Predictions of a model fitted to DFT for real and hypothetical materials (not first-principles results).

According to ML-r2SCAN+rVV10, Sc$_3$CuGeSe$_7$ in P6$_3$ has a rate of change of the band gap with pressure of 3 meV/GPa.

According to ML-DFT-r2SCAN, ReW$_2$Se$_3$S$_3$ in Cm has an estimated minimum direct energy gap of 1.13 eV.

According to ML-DFT-r2SCAN, boron arsenate in I$\bar{4}$ has a lattice vibrational free energy at 100 K of 102.8 meV per atom.

At the ML-r2SCAN and r2SCAN+rVV10 level, Cs$_{11}$Pb$_2$I$_{13}$Br$_2$ in P$\bar{1}$ shows an electronic polarizability α$_e$ of 85 Å³ per formula unit.

According to ML-r2SCAN+U, Lu2ZnSn3O8 in P-1 has a constant-volume specific heat (Cv, 298 K) of 0.315 J g⁻¹ K⁻¹.

According to ML-DFT-r2SCAN, Li$_2$PbSnF$_6$ in R3 has a c-axis hole effective mass of 6.0 m₀.

According to ML-DFT-r2SCAN, RhZn$_3$Ga$_3$ in P$\bar{6}$2m has an ε$_1$ at 633 nm of -2.3.

According to ML-r2SCAN+U shifted to the HSE06 gap, Mn15CaO32 in C2/m has a c-axis refractive index at 589 nm of 2.36.